Surrogate-model predictions

{"compound": "baddeleyite-type HfO2", "system": "B_Hf-La_Hf associate", "method": "ML-estimated DFT-HSE06", "remark": "shallow levels aren't counted", "Ec − ε(+1/0) [eV]": 5.14}